Q: What does ML-r2SCAN+rVV10 give for amorphous Si54Al25Ba21 oxide (remark: a learned potential made the glass)?
A: The density (d) is 3.22 g/cc.